ML estimates for possibly hypothetical materials.

NaLiSnTe₂ (P4/nmm, No. 129), (112) face | ML-r2SCAN+rVV10 | surface energy: 0.36 J/m2